Approximate values: calculated results with some random noise added.

The electron barrier from the first layer into the second for the GaAs<sub>1−x</sub>P<sub>x</sub> (x = 0.1875)/GaAs<sub>1−x</sub>P<sub>x</sub> (x = 0.0625) interface, (001) orientation, at the in-plane lattice constant of GaAs, according to approximate HSE06 + SOC, is about -0.17 eV.
In this work, the electron barrier from the first layer into the second for the β-(Al<sub>x</sub>Ga<sub>1−x</sub>)<sub>2</sub>O<sub>3</sub> (x = 0.125)/β-Al<sub>x</sub>In<sub>1−x</sub>GaO<sub>3</sub> (x = 0.75) interface, (010) orientation, at the in-plane lattice constant of β-Ga<sub>2</sub>O<sub>3</sub> at the approximate dielectric-dependent hybrid + SOC level is -0.01 eV.
Approximate HSE06 + SOC puts the electron barrier from the first layer into the second for the GaN/Al<sub>x</sub>Ga<sub>1−x</sub>N (x = 0.1875) interface, (10−10) orientation, at the in-plane lattice constant of GaN at about 0.05 eV.
Evaluating the electron barrier from the first layer into the second for the Hg<sub>x</sub>Zn<sub>1−x</sub>S (x = 0.375)/Ge interface, (110) orientation, at the in-plane lattice constant of Ge (remark: this method failed a lab check: barrier for electrons) with approximate HSE06 + SOC gives about 0.57 eV.
In the case of the In<sub>0.125</sub>Al<sub>0.875</sub>As<sub>0.3125</sub>Sb<sub>0.6875</sub>/InAs interface, (001) orientation, at the in-plane lattice constant of InAs, the electron barrier from the first layer into the second from approximate HSE06 + SOC is -1.1 eV.
With the approximate HSE06 + SOC functional, the electron barrier from the first layer into the second for the In<sub>x</sub>Al<sub>1−x</sub>As (x = 0.5625)/Al<sub>0.375</sub>Ga<sub>0.625</sub>As<sub>0.3125</sub>Sb<sub>0.6875</sub> interface, (001) orientation, at the in-plane lattice constant of InP works out to about 0.44 eV.
As for the Zn<sub>0.1875</sub>Cd<sub>0.1875</sub>Mg<sub>0.625</sub>S<sub>0.8125</sub>Se<sub>0.1875</sub>/Zn<sub>0.9375</sub>Mg<sub>0.0625</sub>S<sub>0.0625</sub>Se<sub>0.9375</sub> interface, (001) orientation, at the in-plane lattice constant of GaAs, the electron barrier from the first layer into the second with approximate HSE06 + SOC comes out at about -0.12 eV.
For reference, the approximate HSE06 + SOC electron barrier from the first layer into the second for GaAs/In0.3125Al0.6875P on GaAs(001) is about 0.17 eV.
Approximate HSE06 + SOC | the AlAs<sub>1−x</sub>P<sub>x</sub> (x = 0.1875)/In<sub>0.3125</sub>Al<sub>0.3125</sub>Ga<sub>0.375</sub>As<sub>0.125</sub>P<sub>0.875</sub> interface, (001) orientation, at the in-plane lattice constant of GaAs<sub>0.8125</sub>P<sub>0.1875</sub> | electron barrier from the first layer into the second | 0.35 eV
If approximate HSE06 + SOC is used for the Zn<sub>x</sub>Cd<sub>1−x</sub>S (x = 0.875)/ZnS<sub>1−x</sub>Se<sub>x</sub> (x = 0.125) interface, (001) orientation, at the in-plane lattice constant of ZnS<sub>0.875</sub>Se<sub>0.125</sub>, the resulting electron barrier from the first layer into the second is about 0.0 eV.
Here the electron barrier from the first layer into the second for the Ba<sub>0.5</sub>Pb<sub>0.5</sub>Zr<sub>0.25</sub>Hf<sub>0.75</sub>O<sub>3</sub>/SrHfO<sub>3</sub> interface, (001) orientation, at the in-plane lattice constant of SrHfO<sub>3</sub> (remark: this method failed a lab check: barrier for electrons) is given by approximate dielectric-dependent hybrid + SOC as 1.35 eV.
If approximate dielectric-dependent hybrid + SOC is used for the β-(Al<sub>x</sub>Ga<sub>1−x</sub>)<sub>2</sub>O<sub>3</sub> (x = 0.75)/β-Al<sub>1.25</sub>In<sub>0.25</sub>Ga<sub>0.5</sub>O<sub>3</sub> interface, (010) orientation, at the in-plane lattice constant of β-Al<sub>1.25</sub>In<sub>0.25</sub>Ga<sub>0.5</sub>O<sub>3</sub>, the resulting electron barrier from the first layer into the second is -0.93 eV.
We report the approximate HSE06 + SOC electron barrier from the first layer into the second for CdTe/In0.9375Al0.0625Sb on InSb(110) (remark: this method failed a lab check: barrier for electrons) as about -0.54 eV.
For a system consisting of the Cd<sub>0.6875</sub>Mg<sub>0.3125</sub>Se<sub>0.8125</sub>Te<sub>0.1875</sub>/Zn<sub>0.5</sub>Cd<sub>0.5</sub>Se<sub>0.5</sub>Te<sub>0.5</sub> interface, (001) orientation, at the in-plane lattice constant of GaSb, the approximate HSE06 + SOC electron barrier from the first layer into the second is about 0.15 eV.
